A fitted model's guesses.

With ML-r²SCAN+rVV10 with HSE06 band edges, we obtain for the Rb2PtS2 (001) (Immm)/SrV2O6 (001) (Pnma) interface a VBO (Rb2PtS2 − SrV2O6) of 3.29 eV.